Properties predicted by machine learning for known or invented materials (not calculations):

We ran ML-r²SCAN on tetragonal MgPt2O4 (I41/a, No. 88) and found that its density of states at the Fermi level is 0.357 per eV per atom.